Estimates from a network trained on simulations for possibly hypothetical materials (not calculations).

We ran ML-r2SCAN on Pd3 Re1 Sn4 Sr2 [P-4m2] and found that its max. plasma freq. is 4.3 eV.